Approximate values from a learned model for materials that may not exist (not calculations).

[ML-DFT-r2SCAN] monoclinic Zn3Ir2Nd2 [C2/m]: lowest plasma frequency = 2.96 eV